Estimates for ideal, clean interfaces

CsCl-type TmTl(100)/orthorhombic YSi(010) by ML-predicted r²SCAN+rVV10 → work of separation 2.1 J/m²